Estimates for ideal, clean interfaces

Q: What does estimated r2SCAN+rVV10 give for orthorhombic Cu3Sn (001) on orthorhombic ScGe (111)?
A: The work of separation is 1.5 J/m².

Task: estimate the estimated r2SCAN+rVV10 result for cubic Co2MnAl (100) on tetragonal Th2N2Te (101) (remark: this method failed a lab check: work of separation).
Answer: work of separation 1.7 J/m²

Task: estimate the estimated r2SCAN+rVV10 result for Im-3m Nb(110) on C2/m Ni3Sn4(100).
Answer: work of separation 3.4 J/m²

Q: What does estimated r2SCAN+rVV10 give for rhombohedral B13C2 (01-15) on hexagonal WC (10-10)?
A: The work of separation is 4.4 J/m².

Q: What does estimated r2SCAN+rVV10 give for Fd-3m YRh2(110) on Fm-3m CaF2(110) (remark: this method failed a lab check: work of separation)?
A: The work of separation is 1.2 J/m².

Task: estimate the estimated r2SCAN+rVV10 result for rhombohedral RbSmO2 (10-11) on rhombohedral MgAl2Se4 (0001).
Answer: work of separation 0.2 J/m²

Q: What does estimated r2SCAN+rVV10 give for cubic ThNiSn (110) on cubic InSb (110)?
A: The work of separation is 1.8 J/m².

Task: estimate the estimated r2SCAN+rVV10 result for hexagonal WN (10-12) on orthorhombic Ag2SeO4 (011) (remark: this method failed a lab check: work of separation).
Answer: work of separation 3.4 J/m²

Task: estimate the estimated r2SCAN+rVV10 result for orthorhombic LaRh (010) on cubic SnTe (100) (remark: this method failed a lab check: work of separation).
Answer: work of separation 1.6 J/m²

Q: What does estimated r2SCAN+rVV10 give for trigonal La2O3 (0001) on tetragonal CuBS2 (110)?
A: The work of separation is 0.7 J/m².

Q: What does estimated r2SCAN+rVV10 give for tetragonal TaO2 (100) on hexagonal Hf (0001)?
A: The work of separation is 3.2 J/m².

Q: What does estimated r2SCAN+rVV10 give for the interface between Bi (0001) and TiO2-terminated SrTiO3 (001) (cubic perovskite structure) (remark: this method failed a lab check: a work of adhesion's change between two substrates)?
A: The work of separation is 0.4 J/m².

Task: estimate the estimated r2SCAN+rVV10 result for Fd-3m YIr2(111) on Pm-3m TiRu(100).
Answer: work of separation 4.2 J/m²

Task: estimate the estimated r2SCAN+rVV10 result for F-43m GaN(110) on Pn-3m SiC2N4(100).
Answer: work of separation 1.2 J/m²

Task: estimate the estimated r2SCAN+rVV10 result for cubic SrMg (100) on cubic GaSb (100) (remark: this method failed a lab check: work of separation).
Answer: work of separation 2.2 J/m²

Q: What does estimated r2SCAN+rVV10 give for cubic Al (111) on rhombohedral AlF3 (10-14) (remark: this method failed a lab check: work of separation)?
A: The work of separation is 0.3 J/m².

Q: What does estimated r2SCAN+rVV10 give for hexagonal Cd (10-10) on cubic Ba2MgWO6 (100) (remark: this method failed a lab check: work of separation)?
A: The work of separation is 0.8 J/m².

Q: What does estimated r2SCAN+rVV10 give for the interface between Ti (0001) and ZrSi (210) (FeB structure) (remark: this method has passed no lab check, and failed one on pairs that react)?
A: The work of separation is 3.8 J/m².

Task: estimate the estimated r2SCAN+rVV10 result for cubic RuSe2 (100) on tetragonal AlInAs2 (100) [zincblende (110)].
Answer: work of separation 1.2 J/m²

Task: estimate the estimated r2SCAN+rVV10 result for cubic ScB12 (111) on cubic LaRu2 (111).
Answer: work of separation 4.6 J/m²

Task: estimate the estimated r2SCAN+rVV10 result for tetragonal Sn (100) on hexagonal K3P (0001) (remark: this method failed a lab check: work of separation).
Answer: work of separation 0.5 J/m²

Task: estimate the estimated r2SCAN+rVV10 result for Pnma PbCl2(001) on I4/mmm Bi2O2Te(101).
Answer: work of separation 0.3 J/m²

Q: What does estimated r2SCAN+rVV10 give for Ibam Ti6Ge5(010) on P-3m1 CaMg2N2(0001) (remark: this method failed a lab check: work of separation)?
A: The work of separation is 1.9 J/m².

Q: What does estimated r2SCAN+rVV10 give for tetragonal TaO2 (100) on cubic TiN (100)?
A: The work of separation is 1.8 J/m².

Task: estimate the estimated r2SCAN+rVV10 result for orthorhombic Si2N2O (010) on orthorhombic CaBr2 (110).
Answer: work of separation 0.7 J/m²

Task: estimate the estimated r2SCAN+rVV10 result for orthorhombic ScAlO3 (110) on hexagonal MoSe2 (0001).
Answer: work of separation 0.3 J/m²

Task: estimate the estimated r2SCAN+rVV10 result for cubic ScPt (110) on cubic AlP (100) (remark: this method failed a lab check: work of separation).
Answer: work of separation 2 J/m²

Task: estimate the estimated r2SCAN+rVV10 result for tetragonal MoSi2 (001) on tetragonal AgGaS2 (103) (remark: this method failed a lab check: work of separation).
Answer: work of separation 1.5 J/m²

Task: estimate the estimated r2SCAN+rVV10 result for cubic Cu (100) on tetragonal Ba3SiO5 (110) (remark: this method failed a lab check: work of separation).
Answer: work of separation 1.1 J/m²

Q: What does estimated r2SCAN+rVV10 give for rhombohedral RbTmO2 (0001) on orthorhombic LaYO3 (100)?
A: The work of separation is 0.3 J/m².

Task: estimate the estimated r2SCAN+rVV10 result for Cmcm YGe(010) on P-4m2 InGaAs2(001) [zincblende (100)] (remark: this method failed a lab check: work of separation).
Answer: work of separation 1.9 J/m²

Q: What does estimated r2SCAN+rVV10 give for hexagonal Sc5Si3 (0001) on hexagonal Ni3N (0001)?
A: The work of separation is 3.9 J/m².